{"compound": "BeAlON", "space_group": "P63mc", "system": "O monovacancy (V_O)", "method": "ML-DFT-HSE06", "remark": "further charges may be stable", "(+1/0) level relative to the valence band maximum [eV]": 2.47}
{"compound": "KHF2", "space_group": "I4/mcm", "system": "Ca on K's site", "method": "ML-r²SCAN with HSE06 band edges", "remark": "further charges may be stable", "(+1/0) level relative to the valence band maximum [eV]": 8.37}
{"compound": "Mg2Si", "space_group": "Fm-3m", "system": "Cr on Si's site", "method": "ML-DFT-HSE06", "remark": "further charges may be stable", "(+1/0) level relative to the valence band maximum [eV]": 0.06}
{"compound": "C9H7TaO4Zn", "space_group": "C2/c", "system": "Ta monovacancy (V_Ta)", "method": "ML-DD-RSH-CAM", "remark": "further charges may be stable", "(+1/0) level relative to the valence band maximum [eV]": 2.04}
{"compound": "CaGa2As2", "space_group": "R-3m", "system": "Se-for-As substitution (Se_As)", "method": "ML-r²SCAN with HSE06 band edges", "remark": "further charges may be stable", "(+1/0) level relative to the valence band maximum [eV]": 0.38}
{"compound": "Sr3As6O6N8", "space_group": "P-3", "system": "O monovacancy (V_O)", "method": "ML-r²SCAN with HSE06 band edges", "remark": "further charges may be stable", "(+1/0) level relative to the valence band maximum [eV]": 0.94}
{"compound": "IrPS", "space_group": "P213", "system": "N-for-S substitution (N_S)", "method": "ML-r²SCAN with HSE06 band edges", "remark": "further charges may be stable", "(+1/0) level relative to the valence band maximum [eV]": 0.39}
{"compound": "C4H4O2", "space_group": "P21", "system": "P-for-C substitution (P_C)", "method": "ML-r²SCAN+rVV10 with HSE06 band edges", "remark": "further charges may be stable", "(+1/0) level relative to the valence band maximum [eV]": 1.98}
{"compound": "Ga3AlN4", "space_group": "Cm", "system": "Ge on Al's site", "method": "ML-r²SCAN with HSE06 band edges", "remark": "further charges may be stable", "(+1/0) level relative to the valence band maximum [eV]": 3.73}
{"compound": "olivine-type Ca2GeS4", "system": "S-on-Ge antisite defect (S_Ge)", "method": "ML-DD-RSH-CAM", "remark": "further charges may be stable", "(+1/0) level relative to the valence band maximum [eV]": 1.89}
{"compound": "Sn2PdN2", "space_group": "Cmc21", "system": "N monovacancy (V_N)", "method": "ML-r²SCAN with HSE06 band edges", "remark": "further charges may be stable", "(+1/0) level relative to the valence band maximum [eV]": 0.52}
{"compound": "YInO3 (yttrium indium oxide)", "space_group": "P63cm", "system": "Cl-for-O substitution (Cl_O)", "method": "ML-r²SCAN with HSE06 band edges", "remark": "further charges may be stable", "(+1/0) level relative to the valence band maximum [eV]": 3.50}
{"compound": "PbS3", "space_group": "P21/m", "system": "S monovacancy (V_S)", "method": "ML-r²SCAN+rVV10 with HSE06 band edges", "remark": "further charges may be stable", "(+1/0) level relative to the valence band maximum [eV]": 0.15}
{"compound": "Cs3GeTeS3", "space_group": "C2/m", "system": "Ge monovacancy (V_Ge)", "method": "ML-DD-RSH-CAM", "remark": "further charges may be stable", "(+1/0) level relative to the valence band maximum [eV]": 1.20}
{"compound": "CsSi27Sb3", "space_group": "Pmma", "system": "Nb on Si's site", "method": "ML-DD-RSH-CAM", "remark": "further charges may be stable", "(+1/0) level relative to the valence band maximum [eV]": 0.23}
{"compound": "NaCuZrSe2S", "space_group": "Cmcm", "system": "Cl on S's site", "method": "ML-DFT-HSE06", "remark": "further charges may be stable", "(+1/0) level relative to the valence band maximum [eV]": 1.04}
{"compound": "Na2InAlSe4", "space_group": "I-4", "system": "Sn on In's site", "method": "ML-r²SCAN+rVV10 with HSE06 band edges", "remark": "further charges may be stable", "(+1/0) level relative to the valence band maximum [eV]": 1.98}
{"compound": "BaSrRhTaO6", "space_group": "F-43m", "system": "N-for-O substitution (N_O)", "method": "ML-r²SCAN with HSE06 band edges", "remark": "further charges may be stable", "(+1/0) level relative to the valence band maximum [eV]": 1.03}
{"compound": "CsC2N5", "space_group": "C2/c", "system": "S-for-N substitution (S_N)", "method": "ML-DFT-HSE06", "remark": "further charges may be stable", "(+1/0) level relative to the valence band maximum [eV]": 2.78}
{"compound": "ZrS3 (zirconium trisulfide)", "space_group": "Cmcm", "system": "F-for-S substitution (F_S)", "method": "ML-r²SCAN+rVV10 with HSE06 band edges", "remark": "further charges may be stable", "(+1/0) level relative to the valence band maximum [eV]": 1.65}
{"compound": "In6TeO12", "space_group": "R-3", "system": "F on O's site", "method": "ML-r²SCAN with HSE06 band edges", "remark": "further charges may be stable", "(+1/0) level relative to the valence band maximum [eV]": 2.87}
{"compound": "Cs3IO5", "space_group": "Cmcm", "system": "Sr-for-Cs substitution (Sr_Cs)", "method": "ML-r²SCAN with HSE06 band edges", "remark": "further charges may be stable", "(+1/0) level relative to the valence band maximum [eV]": 2.83}
{"compound": "Cu2Ga2Se3S", "space_group": "C2", "system": "Al-for-Ga substitution (Al_Ga)", "method": "ML-DFT-HSE06", "remark": "further charges may be stable", "(+1/0) level relative to the valence band maximum [eV]": 0.01}
{"compound": "La2MgZnS5", "space_group": "Cmc21", "system": "La-on-Zn antisite defect (La_Zn)", "method": "ML-r²SCAN+rVV10 with HSE06 band edges", "remark": "further charges may be stable", "(+1/0) level relative to the valence band maximum [eV]": 2.25}